| compound | space group | system | functional | result |
|---|---|---|---|---|
| ThOsH6 | R-3m | temperature: 300 | ML-r²SCAN | isotropic average of the lattice thermal conductivity tensor at 300 K without isotopic disorder (phonon Boltzmann equation, r2SCAN meta-GGA) 9.8 W/(m·K) |
| K2ZnP2S7 | P-1 | - | ML-r2SCAN+rVV10 | hole eff. mass 2.38 m_e |